Surrogate-model predictions

| compound | symmetry | case | theory | result |
|---|---|---|---|---|
| zinc-blende GaAs | F4̄3m, cubic | (Li_{Ga}–Liᵢ) defect complex | ML-estimated HSE06 | binding energy for Li_{Ga}²⁻ + Liᵢ¹⁺ → (Li_{Ga}-Liᵢ)¹⁻ (positive means attraction) 0.97 eV |
| diamond cubic Si | Fd3̄m, cubic | (Sb_{Si}–Coᵢ) defect complex | ML-predicted HSE06 | binding energy for Sb_{Si}¹⁺ + Coᵢ¹⁺ → (Sb_{Si}-Coᵢ)²⁺ (positive means attraction) -0.46 eV |
| zinc-blende ZnSe | - | (F_{Se}–Mnᵢ) defect complex | ML-predicted HSE06 | binding energy for neutral defects (positive means attraction) 1.41 eV |
| 4H-SiC | P63mc | B on Si's site next to Co on C's site | estimated HSE06 | binding energy for Fermi energy at the valence band edge (positive means attraction) 2.83 eV |
| hexagonal La2O3 | P-3m1 | C on O's site next to Sb on La's site | estimated HSE06 | binding energy for C_{O}⁴⁺ + Sb_{La}²⁺ → (C_{O}-Sb_{La})⁶⁺ (positive means attraction) 0.62 eV |
| α-Al₂O₃ | R3̄c, rhombohedral | (B_{Al}–Sc_{Al}) defect complex | ML-predicted HSE06 | binding energy for Fermi energy at mid-gap (positive means attraction) 0.33 eV |
| wurtzite GaN | - | (Ca_{Ga}–Ge_{Ga}) defect complex | estimated HSE06 | binding energy for Fermi energy at the valence band edge (positive means attraction) 0.23 eV |
| alpha-quartz SiO₂ | - | (Zn_{Si}–Zn_{Si}) defect complex | ML-predicted HSE06 | binding energy for Zn_{Si}¹⁻ + Zn_{Si}¹⁻ → (Zn_{Si}-Zn_{Si})²⁻ (positive means attraction) 0.5 eV |